Compound & Case & Method & Solution energy referenced to the solute's elemental chemical potential [eV] \\
\hline
bcc Mo & dilute-limit S incorporation & ML-r2SCAN & 1.24 \\
ω-Hf & dilute-limit Mg incorporation & ML-r2SCAN & 0.43 \\